Rough figures, taken from calculations and perturbed at random

Calculations on the Ga_Si–V_Si complex in 4H-SiC with approximate HSE06 (remark: Ga_Si–v_Si(0) can rearrange into a lower defect; Ga_Si–v_Si(-1) can rearrange into a lower defect; Ga_Si–v_Si can rearrange into a lower defect) yield a transition level below conduction band (0/-1) of 2.82 eV. With approximate HSE06, we obtain for the Al_Hf–Ta_Hf complex in monoclinic HfO2 in #14 (remark: the host may rearrange around Al_Hf–Ta_Hf(+2)) a transition level below conduction band (+2/+1) of 5.66 eV. Calculations on the B_Ga–S_As complex in As1 Ga1 with approximate HSE06 yield a transition level below conduction band (+1/0) of -0.08 eV. Calculations on the Al_Hf–W_Hf complex in monoclinic Hf1 O4 Zr1 in #7 (chemically ordered alloy) with approximate HSE06 (remark: some electrons of Al_Hf–W_Hf(-4) may be the host's own; Al_Hf–W_Hf(-4) may not be converged; some electrons of Al_Hf–W_Hf(-5) may be the host's own; Al_Hf–W_Hf(-5) may not be converged) yield a transition level below conduction band (-4/-5) of 0.87 eV. With approximate HSE06, we obtain for N on O's site next to a vacancy of O in rhombohedral LaAlO3 in R-3c a transition level below conduction band (+2/+1) of 3.2 eV. Calculations on the C_N–O_i complex in beta-Si3N4 with approximate HSE06 yield a transition level below conduction band (+2/+1) of 5.22 eV.